Output of a DFT surrogate (not first-principles results).

We ran ML-r²SCAN+rVV10 on triclinic Ba<sub>2</sub>Pd (#2) and found that its shear modulus of elasticity is 6.6 GPa.
When glassy Si<sub>19.2</sub>La<sub>17</sub>O<sub>63.8</sub> is calculated with ML-r2SCAN (remark: a learned potential made the glass), the total dielectric constant (electronic + ionic) is 13.3.